formula	space group	case	theory	remark	result
trigonal Nb₂Ni₂Mg₂O₉	P3̄c1, trigonal	-	ML-r²SCAN+U	-	hole mass 6 m_e
tetragonal Bi₂FeO₄Cl	P4/mmm, tetragonal	-	ML-r²SCAN and PBEsol	-	electronic permittivity 7.0
melt-quenched amorphous In₀.₄₈Sn₀.₂₄P₀.₂W₀.₀₈O₁.₉₄	-	-	ML-r²SCAN+rVV10	a learned potential made the glass	Young's modulus 89 GPa
HfGeO₄ (112) (scheelite type)–Cu (111) interface	-	-	ML-r²SCAN+rVV10 with HSE06 band edges	-	electron barrier 3.0 eV
orthorhombic Au₂Cr₃MnSe₉S₃	Pnnm, orthorhombic	(110) facet	ML-r2SCAN meta-GGA	-	adsorption energy of S by r2SCAN 0.0 eV
amorphous Si42Al37Mg17Ta4 oxide	-	-	ML-r2SCAN meta-GGA	a learned potential made the glass	predicted gap with tail states 4.3 eV
cubic RuVAs	F4̄3m, cubic	sulfur incorporated on the arsenic sublattice (S_{As}), at the defect's most favorable μ limit	ML-r²SCAN with HSE06 band edges	further charges may be stable	formation energy with Fermi level in mid gap 1.6 eV
tetragonal FeSi₂TeAs₂Se₃	I4₁22, tetragonal	nitrogen incorporated on the tellurium sublattice (N_{Te})	ML-r²SCAN with HSE06 band edges	further charges may be stable	transition level above valence band (0/-1) 0.4 eV
Na4AgF5	Immm	-	ML-r2SCAN meta-GGA	-	predicted band gap 2.4 eV
monoclinic AuInCSeS₂	C2, monoclinic	(310) facet	ML-r2SCAN meta-GGA	-	surface energy 0.2 J/m²
cubic MnMoSb	F4̄3m, cubic	-	ML-r2SCAN meta-GGA	-	predicted band gap 0.0 eV
Ni3Sb on α-Ga2O3(0001)	-	-	ML-r²SCAN with HSE06 band edges	this method failed a lab check	electron barrier 1.5 eV